Machine-learning estimates, not calculations

- rutile GeO2, Ba on Ge's site next to Ga on Ge's site: ML-predicted HSE06 binding energy (positive if they attract) (Fermi level at the valence band's top) 0.89 eV
- wurtzite ZnO, substitutional Mg on the Zn site paired with Cd at a site normally held by Zn at nearest-neighbour distance: ML-estimated HSE06 binding energy (positive if they attract) (Fermi level at mid-gap) 0.02 eV